Formula	Theory	GB segregation free energy [eV]
Ag with Mg in solid solution (450 K)	ML-r²SCAN	-0.15
W with C in solid solution (600 K)	ML-r²SCAN	-2.84
Ti with Nb in solid solution (900 K)	ML-r²SCAN	-0.25
Al with Re in solid solution (450 K)	ML-r²SCAN	-0.30
Ir with Sb in solid solution (650 K)	ML-r²SCAN	-1.04
Cu with P in solid solution (900 K)	ML-r²SCAN	-0.83
Ni with Si in solid solution (800 K)	ML-r²SCAN	-0.39
Cu with Re in solid solution (850 K)	ML-r²SCAN	-0.26
Pd with Li in solid solution (450 K)	ML-r²SCAN	-0.03
Ge-doped hcp-Co at 600 K	ML-r²SCAN	-0.29
Bi in W at 700 K	ML-r²SCAN	-2.32
Mo in Al at 400 K	ML-r²SCAN	-0.36
Tl in Ni at 900 K	ML-r²SCAN	-0.96
Ta with As in solid solution (500 K)	ML-r²SCAN	-1.44
Ni with Bi in solid solution (700 K)	ML-r²SCAN	-1.15
Rh with Mn in solid solution (550 K)	ML-r²SCAN	-0.13
Ni with V in solid solution (550 K)	ML-r²SCAN	-0.19
Pt with W in solid solution (800 K)	ML-r²SCAN	-0.02
Rh with Sn in solid solution (850 K)	ML-r²SCAN	-0.52
Al with Be in solid solution (750 K)	ML-r²SCAN	-0.37
Al with Pd in solid solution (500 K)	ML-r²SCAN	-0.38
Pt with Pb in solid solution (550 K)	ML-r²SCAN	-0.59
Ir with Y in solid solution (900 K)	ML-r²SCAN	-1.43
Au with Pt in solid solution (600 K)	ML-r²SCAN	-0.06